{"compound": "4H-SiC (0001) covered by titanium monosilicide", "method": "ML-r2SCAN with HSE06 band edges", "remark": "this method failed a lab check", "ΦBn [eV]": 1.18}
{"compound": "Cu₂In₂SeS₃", "space_group": "C2, monoclinic", "system": "point defect Hᵢ", "method": "an ML model of the study of a defect (r2SCAN, against HSE06's band edges)", "remark": "further charges may be stable", "defect formation energy at mid-gap under the most favorable growth conditions [eV]": 1.36}